non-crystalline GeSbTe (atomic ratio Ge:Sb:Te = 57:17:26) was studied in ML-r2SCAN+rVV10 (remark: a learned potential made the glass), where its per-atom formation energy equals 0.12 eV per atom.
Within ML-r2SCAN with HSE06 band edges, a native N interstitial (N(i)) in ordered Sc0.1Al0.9N (space group #156) (remark: further charges may be stable) is found to have a trap level Et − Ev (0/-1) of 2.71 eV.
BaMoO3(100) on a Sb2TeSe2(0001) substrate was studied in ML-r2SCAN+rVV10 with HSE06 band edges (remark: this method failed a lab check), where its n-type Schottky barrier height equals -0.34 eV.
AuCr2Te4 (space group Fd-3m) was studied in ML-r2SCAN, where its intrinsic resistivity at 300 K equals 72 uOhm cm.
non-crystalline La–In–Zr–O (22 at.% La, 13.8 at.% In, 3.5 at.% Zr and 60.7 at.% O) was studied in ML-r2SCAN+rVV10 (remark: a learned potential made the glass), where its E equals 87 GPa.
Within ML-r2SCAN+rVV10, amorphous Bi74Ge21Ta5 oxide (remark: a learned potential made the glass) is found to have an E of 49.0 GPa.
Within ML-HSE06 on a learned potential's paths, migration of the Li interstitial in Li2 S2 (space group #194) (ion charge: 1, path: the easiest) is found to have a diffusion barrier of 0.24 eV.
the cobalt disilicide (111)–ML bismuth selenide interface was studied in ML-r2SCAN+rVV10 with HSE06 band edges (remark: this method failed a lab check), where its n-type Schottky barrier height equals -0.55 eV.
Within ML-r2SCAN, Mg1 Ti5 Zn6 (space group #71) is found to have an average linear thermal expansivity at T = 300 K of 12.1 ×10⁻⁶ K⁻¹.
Within ML-HSE06, RbGaS2 (space group P21/c) is found to have a clamped-ion dielectric permittivity ε(∞) of 3.76.
Ni2Ga2O5 (space group P21/m) was studied in ML-r2SCAN+U, with HSE06's ε∞, where its ε(0) equals 9.7.
C on N's site in CdGeN2 (space group Pna21) was studied in ML-r2SCAN with HSE06 band edges (remark: further charges may be stable), where its trap level Et − Ev (0/-1) equals 1.47 eV.
Within ML-HSE06, Cl1 H1 I1 K1 (space group #6) is found to have an estimated Eg of 5.12 eV.
C12H19NO6 (space group P21) was studied in ML-r2SCAN+rVV10, where its mh* equals 11.1 m0.
Within ML-PBEsol, Au2 La5 Sn1 (space group #140) is found to have a formation energy of -0.65 eV per atom.
CuNi14Al (space group I4) was studied in ML-r2SCAN, where its formation energy equals -0.05 eV per atom.
KB3N2H12 (space group Cmcm) was studied in ML-r2SCAN, where its estimated Eg equals 6.05 eV.
Within ML-HSE06, Co1 In1 O6 Sr3 (space group #54) is found to have a clamped-ion dielectric permittivity ε(∞) of 4.09.
An Y dopant on a Ba site (Y(Ba)) in Ba1 O1 (space group #194) was studied in ML-r2SCAN with HSE06 band edges (remark: further charges may be stable), where its trap level Et − Ev (0/-1) equals 3.92 eV.
F on S's site in SrSc2S4 (space group Pnma) was studied in ML-HSE06 (remark: further charges may be stable), where its trap level Et − Ev (+1/0) equals 2.35 eV.
La4Rh3 on diamond(110) was studied in ML-r2SCAN with HSE06 band edges (remark: this method failed a lab check), where its n-type Schottky barrier height equals 4.04 eV.
Within ML-r2SCAN, non-crystalline Hf–Zr–Al–O (19.2 at.% Hf, 12.8 at.% Zr, 1.7 at.% Al and 66.4 at.% O) (remark: a learned potential made the glass) is found to have a static dielectric constant of 20.6.
the Bi3 Br2 Li1 O4 (1 0 4) surface (space group #38) (from the bulk band edges) was studied in ML-r2SCAN, where its E_vac − E_VBM equals 6.33 eV.
Within ML-PBEsol, As2 Ca1 Pd2 (space group #56) is found to have a formation energy of -0.77 eV per atom.
Bi2 O4 Sr1 (space group #12) was studied in ML-r2SCAN, where its r2SCAN-calculated ε_inf equals 4.45.
Within an ML model of a dielectric-dependent hybrid + SOC, the interface of PbSnxTi1−xO3 (x = 0.75) with potassium niobate grown on SrSnO3(001) (remark: this method failed a lab check) is found to have a conduction band lineup (KNbO3 measured from PbSn0.75Ti0.25O3) of -1.02 eV.
the Al2 Ca1 Zr1 (0 0 1) surface (space group #139) was studied in ML-r2SCAN+rVV10, where its specific surface energy equals 0.89 J/m^2.
Within ML-r2SCAN and r2SCAN+rVV10, F1 I1 O2 (space group #19) is found to have a clamped-ion dielectric permittivity ε(∞) of 3.98.
Mn1 Mo2 Ni1 O9 Zn1 (space group #62) was studied in ML-r2SCAN+U, where its mh* equals 12.7 m0.
Within ML-r2SCAN and r2SCAN+rVV10, Al1 S4 Sr1 Y1 (space group #11) is found to have an ε(0) of 13.4.
O9 Sr4 Ta2 (space group #176) was studied in ML-r2SCAN, where its mh* equals 7.8 m0.
Within ML-r2SCAN, Al1 Ca1 Ga1 Se4 (space group #125) is found to have a r2SCAN-calculated ε_inf of 5.84.